Estimates for ideal, clean interfaces

Calculations on Tl(0001) on Ti-ended Ti2GaC(0001) (211 MAX structure) with ML-predicted r2SCAN+rVV10 (remark: this method has passed no lab check, and failed one on pairs that react) yield a work of separation of 2.4 J/m².

With ML-predicted r2SCAN+rVV10, we obtain for cubic MgAu(111)/TaN(112̄0) [P6̄m2] a work of separation of 2.7 J/m².

Calculations on hexagonal TiSe(101̄0)/hexagonal BaAgSb(0001) with ML-predicted r2SCAN+rVV10 (remark: this method failed a lab check: work of separation) yield a work of separation of 0.48 J/m².

With ML-predicted r2SCAN+rVV10, we obtain for orthorhombic YScO₃(110)/orthorhombic Si₂N₂O(110) a work of separation of 2.56 J/m².

Calculations on orthorhombic CoGe₂(110)/cubic Ag₃PO₄(110) with ML-predicted r2SCAN+rVV10 (remark: this method failed a lab check: work of separation) yield a work of separation of 1.77 J/m².

Calculations on La(001) bonded to Ta-terminated Ta₂B(001) with ML-predicted r2SCAN+rVV10 (remark: this method has passed no lab check, and failed one on pairs that react) yield a work of separation of 2.46 J/m².

Calculations on monoclinic MoTe₂(001)/hexagonal LaSeF(0001) with ML-predicted r2SCAN+rVV10 (remark: this method failed a lab check: work of separation) yield a work of separation of 0.39 J/m².

With ML-predicted r2SCAN+rVV10, we obtain for orthorhombic LaRh(010)/rhombohedral PdCoO₂(011̄2) a work of separation of 2.43 J/m².

Calculations on tetragonal CoGa₃(100)/tetragonal Ni₃P(110) with ML-predicted r2SCAN+rVV10 yield a work of separation of 2.65 J/m².

With ML-predicted r2SCAN+rVV10, we obtain for orthorhombic YFeO₃(100)/cubic K₂Pt(110) a work of separation of 1.43 J/m².

With ML-predicted r2SCAN+rVV10, we obtain for cubic Al(110)/cubic CaS(100) (remark: this method failed a lab check: work of separation) a work of separation of 0.62 J/m².

With ML-predicted r2SCAN+rVV10, we obtain for tetragonal Ta₂B(211)/cubic CaSe(100) (remark: this method failed a lab check: work of separation) a work of separation of 1.36 J/m².

Calculations on Im-3m Ta(100) on P63/mmc Nb2AlC(10-10) with ML-predicted r2SCAN+rVV10 yield a work of separation of 2.94 J/m².

Calculations on tetragonal MoSi₂(001)/cubic AcH₂(110) with ML-predicted r2SCAN+rVV10 yield a work of separation of 1.63 J/m².

Calculations on R-3c TeO3(01-12) on P212121 ZnO2H2(001) with ML-predicted r2SCAN+rVV10 yield a work of separation of 2.65 J/m².

With ML-predicted r2SCAN+rVV10, we obtain for Ir(001) on MoB(112) (α-MoB structure) (remark: this method has passed no lab check, and failed one on pairs that react) a work of separation of 5.31 J/m².